| Compound | Space group | System | Functional | Remark | Result |
|---|---|---|---|---|---|
| CdS1−xSex (x = 0.4375)/Al0.1875Ga0.8125As0.5Sb0.5 heterostructure, (001) orientation, at the in-plane lattice constant of InP | - | - | ML-HSE06+SOC | this method failed a lab check | VBO (CdS0.5625Se0.4375 relative to Al0.1875Ga0.8125As0.5Sb0.5) -1.39 eV |
| Ho2MnCu (110) surface | Fm-3m | - | ML-DFT-PBEsol | - | workfunction 3.43 eV |
| LaTaGe3 (11-20) surface | P63/mmc | - | ML-r²SCAN+rVV10 | - | E_surf 1.50 J/m² |
| KYO2 | R-3m | - | ML-DFT-HSE06 | - | optical dielectric constant 3.19 |
| NiF2 (10-1) surface | P-1 | from the bulk band edges | ML-DFT-HSE06 | - | ionization potential (IP) 8.79 eV |
| BaPb4S5 (001) surface | I4/m | - | ML-r²SCAN+rVV10 | - | E_surf 0.36 J/m² |
| Ti5Cr6Ga3Si3C3 | C2/c | - | ML-DFT-r2SCAN | - | formation energy -0.50 eV per atom |
| CoNi4Cd | F-43m | - | ML-DFT-r2SCAN | - | K0 175 GPa |